SrCuSbOMo2 (P21/m), Cu migration by the vacancy mechanism, charge: 1, path: the easiest
functional: ML-r2SCAN on a learned potential's paths
E<sub>m</sub>: 0.89 eV

monoclinic Ca<sub>3</sub>Al(CN<sub>2</sub>)<sub>2</sub>F<sub>5</sub> (Cm), vacancy-mediated Ca self-diffusion, ion charge: 2, path: the easiest
functional: ML-r2SCAN on a learned potential's paths
E<sub>m</sub>: 0.93 eV

hexagonal BaAgAs (P6<sub>3</sub>/mmc), vacancy-mediated Ba self-diffusion, path: the easiest
functional: ML-r2SCAN+rVV10 on a learned potential's paths
E<sub>m</sub>: 1.62 eV

rhombohedral MoC<sub>2</sub> (R-3m), vacancy-mediated C self-diffusion, path: the easiest
functional: ML-r2SCAN on a learned potential's paths
E<sub>m</sub>: 1.24 eV

tetragonal KGa<sub>4</sub>Bi<sub>6</sub>Au<sub>7</sub> (P4<sub>2</sub>/nmc), vacancy-mediated Au self-diffusion, path: the easiest
functional: ML-r2SCAN on a learned potential's paths
E<sub>m</sub>: 0.84 eV

cubic MgZnS<sub>2</sub> (F-43m), S<sub>i</sub> diffusion, path: the easiest
functional: ML-r2SCAN on a learned potential's paths
E<sub>m</sub>: 0.48 eV

AlHfVO6 (I41/a), Al migration by the vacancy mechanism, charge: 3, path: the easiest
functional: ML-r2SCAN on a learned potential's paths
E<sub>m</sub>: 1.97 eV

orthorhombic CaNb<sub>2</sub>O<sub>6</sub> (Pnma), vacancy-mediated O self-diffusion, ion charge: -2, path: the easiest
functional: ML-r2SCAN on a learned potential's paths
E<sub>m</sub>: 0.83 eV

CaB2O6 (P-31m), Ca migration by the vacancy mechanism, charge: 2, path: the easiest
functional: ML-HSE06 on a learned potential's paths
E<sub>m</sub>: 2.06 eV

rhombohedral Mg<sub>8</sub>Cd<sub>3</sub>Sn<sub>2</sub>GeS<sub>16</sub> (R3m), S<sub>i</sub> diffusion, path: the easiest
functional: ML-HSE06 on a learned potential's paths
E<sub>m</sub>: 0.77 eV

tetragonal Co<sub>2</sub>Cu<sub>4</sub>SnGeS<sub>8</sub> (P-4), Cu<sub>i</sub> diffusion, ion charge: 1, path: the easiest
functional: ML-r2SCAN on a learned potential's paths
E<sub>m</sub>: 0.17 eV

In4GaN5 (Cmc21), In migration by the interstitial mechanism, charge: 2, path: the easiest
functional: ML-HSE06 on a learned potential's paths
E<sub>m</sub>: 0.82 eV